{"compound": "non-crystalline Ga4Sb46Se50", "method": "ML-r2SCAN with HSE06's shift", "remark": "a learned potential made the glass; this method failed a lab check", "estimated optical band gap (Tauc) [eV]": 0.91}
{"compound": "amorphous Bi89Si11 oxide", "method": "ML-r2SCAN with HSE06's shift", "remark": "a learned potential made the glass; this method failed a lab check", "estimated optical band gap (Tauc) [eV]": 3.19}
{"compound": "non-crystalline (In2O3)0.77(SrO)0.23", "method": "ML-r2SCAN with HSE06's shift", "remark": "a learned potential made the glass; this method failed a lab check", "estimated optical band gap (Tauc) [eV]": 2.12}
{"compound": "amorphous Ta35Hf33Zr32 oxide", "method": "ML-r2SCAN with HSE06's shift", "remark": "a learned potential made the glass; this method failed a lab check", "estimated optical band gap (Tauc) [eV]": 4.86}